Estimates, from a fitted model

Working with AsLiS4Zn? Remember its ML-estimated E_g^dir is 3.19 eV.
So the ML-estimated α_L of IN3Na2 (No. 127) is 39.0 ppm/°C.
Quick answer: CoI3 has a room-temperature ML-estimated elastic constant C12 of 17 gigapascals.
Al2Cu3Ge3O12 (RT): ML-estimated thermal conductivity = 0.051 W/(cm K)
Near room temperature, the ML-estimated band gap energy of Sr2.85Ca0.15Bi1.06N0.97O0.05 is 1.65 eV.
<!-- Al1.99Ga0.01O3 ML-estimated fundamental gap: 10.0 eV -->
Caption: KBr0.98I0.02 unit cell. ML-estimated bandgap: 7.16 electron volts.
It is known that Ti0.9Zr0.1C0.33N0.58 has an ML-estimated tensile modulus of 453 GPa.
The ML-estimated refraction index of Au5Ca8FO15 is of order 2.1.
Example 2.3. B2Hf2O7 has an ML-estimated band gap of 4.62 eV.
In AgS2Tm the ML-estimated energy gap is 3.18 eV at room temperature.
yeah AgLi3O4Si has an ML-estimated volume per atom V₀ of 10.47 Å³ per atom